K$_{3}$LuGe$_{2}$O$_{7}$ [No. 194] by ML-r2SCAN shifted to the HSE06 gap => direct absorption onset at α = 1 μm⁻¹ 5.44 eV